crystal  space group  method  result
PtZn5  No. 164  ML-DFT-r2SCAN  unscreened intraband plasma energy 7.6 eV
Co3Ni13  No. 229  ML-DFT-r2SCAN  interband part of Im ε(ω) at a photon energy of 5 eV 4.3